None of the values below was calculated or measured; each is a machine-learned estimate of what the named method would yield. Some random noise has been added.

As for a film of Ir(001) on rock salt-type TiN(001) with Ti at 5.0 atoms per nm² at the interface (remark: not checked against measurements), the relaxed work of separation (impurity left on the energetically preferred surface) with surrogate r2SCAN comes out at about 1.9 J/m2.
Estimated impurity-modified work of separation for Rh(001) deposited over an amount of F equivalent to 0.26 ML on bixbyite-type In2O3(110) (remark: this method failed a lab check: a work of adhesion's change between two substrates) (surrogate r2SCAN+rVV10): about 1.71 J/m².
For the work of separation of B-ended aluminium diboride-type ZrB2(0001) covered first with a sheet density of 1.0e15 N atoms per cm² and then with NiAl(110) (remark: not checked against measurements), surrogate r2SCAN yields 1.4 J/m².
The interfacial work of separation (both surfaces relaxed, impurity retained by the one that binds it more strongly) for the Nb(110)-on-matlockite-type LaOCl(001) interface carrying 8.9 atoms/nm² of Cl (remark: not checked against measurements), according to surrogate r2SCAN, is about 0.0 J/m².
With exchange and correlation described by surrogate r2SCAN, the separation energy per unit area (after relaxation, impurity kept on the side that minimizes the energy) for a film of TiN(001) on TiSi-ended Ti5Si3(0001) (Mn5Si3 structure) with 3.5 atoms of F per square nanometre at the interface (remark: not checked against measurements) is 0.5 J/m2.
With exchange and correlation described by surrogate r2SCAN, the relaxed separation work for Sn(100) bonded to ReB2(11-20) (rhenium diboride structure) with an amount of S equivalent to 0.75 ML in between (remark: not checked against measurements) is 0.41 J/m².
In this work, the relaxed work of separation (impurity left on the energetically preferred surface) for In(101)/Mo-ended CuAl2-type Mo2B(001) with 1/3 ML of F between film and substrate (remark: this method has passed no lab check, and failed one on pairs that react) at the surrogate r2SCAN+rVV10 level is about 1.89 J/m2.
In this work, the separation energy per unit area (after relaxation, impurity kept on the side that minimizes the energy) for an overlayer of Ru(0001) on CrB-type TaB(111) with an amount of Cl equivalent to 0.40 ML at the buried interface (remark: not checked against measurements) at the surrogate r2SCAN level is 0.2 J/m².
Within the surrogate r2SCAN+rVV10 approximation, the relaxed separation energy per unit area for Ir(111) deposited over Mn at an areal density of 2.3 nm^-2 on baddeleyite-type ZrO2(-111) (remark: this method failed a lab check: a work of adhesion's change between two substrates) takes the value 1.5 J/m².
Surrogate r2SCAN relaxed work of separation (impurity left on the energetically preferred surface) for a film of Ir(111) on ruthenium diboride-type OsB2(110) with an amount of H equivalent to 3/4 ML at the interface (remark: not checked against measurements): 1.26 J/m².
Note that the surrogate r2SCAN+rVV10 work of separation (relaxed, with the impurity staying on whichever surface gives the lower energy) for a layer of W(110) on a substrate of TiSi-ended Mn5Si3-type Ti5Si3(10-11) with H at a dose of 8.2e14 cm^-2 sandwiched between them (remark: this method has passed no lab check, and failed one on pairs that react) is 3.5 J/m².
The relaxed work of separation (impurity left on the energetically preferred surface) that surrogate r2SCAN+rVV10 assigns to Na(110)/fluorite-type SrF2(111) with 0.83 ML of O between film and substrate (remark: this method failed a lab check: a work of adhesion's change between two substrates) is 0.59 J/m2.
Surrogate r2SCAN work of separation for the Cd(0001)/B-ended CuAl2-type Ta2B(001) boundary decorated with 4.0e14 atoms/cm² of Cr (remark: not checked against measurements): about 2.0 J/m2.
For the interface between Ti(0001) and Sr-ended orthorhombic perovskite-type SrHfO3(010) containing C at 3/4 monolayer coverage (remark: this method failed a lab check: a work of adhesion's change between two substrates), surrogate r2SCAN+rVV10 gives the interfacial work of separation as 0.9 J/m2.
The work of separation after relaxation obtained with surrogate r2SCAN+rVV10 for the W(110)/Nb2O5(111) (B-type pentoxide structure) junction incorporating an amount of F equivalent to 0.50 ML (remark: this method failed a lab check: a work of adhesion's change between two substrates) is 0.86 J/m².
Q: What is the surrogate r2SCAN interfacial work of separation for the Pd(001)/tungsten carbide-type MoC(10-10) interface after the addition of an amount of Si equivalent to 1/3 ML (remark: not checked against measurements)? A: about 2.0 J/m2.
